Rough figures, taken from calculations and perturbed at random.

Within the approximate HSE06 approximation, the binding energy Eb (positive = bound) for Al_Ge′ + Va_Ge′ → (Al_Ge–Va_Ge)′′ for an aluminum-vacancy complex (AlGe–VGe) in diamond-cubic Ge (No. 227) (remark: Al_Ge–v_Ge(-2) may not be converged) takes the value 1.2 eV.
With exchange and correlation described by approximate HSE06, the binding energy Eb (positive = bound) for n-type limit, EF = Ec for the vacancy-hydrogen pair (Va_O–H_i) in polar orthorhombic HfO2 (No. 29) is about 0.78 eV.
The short answer is that the approximate PBE0 binding energy Eb (positive = bound) for S_O^× + Va_O^•• → (S_O–Va_O)^•• for S on O's site next to a vacancy of O in wurtzite ZnO (P63mc) is -0.27 eV.
For a system consisting of the vacancy-oxygen pair (Va_Ge–O_i) in diamond-cubic Ge, the approximate HSE06 binding energy Eb (positive = bound) for Va_Ge′′ + O_i^× → (Va_Ge–O_i)′′ is 1.06 eV.
The entry for the chlorine-hafnium pair (ClO–HfZr) in baddeleyite (ZrO2) records the approximate HSE06 binding energy Eb (positive = bound) for n-type limit, EF = Ec as about -0.07 eV.
The approximate HSE06 prediction for the binding energy Eb (positive = bound) for EF = Ev + Eg/2 of the silicon-titanium pair (SiIn–TiIn) in bixbyite In2O3 is about 0.16 eV.
The binding energy Eb (positive = bound) for n-type limit, EF = Ec for the aluminum-tin pair (AlGe–SnGe) in Ge-I, according to approximate HSE06, is about -0.51 eV.
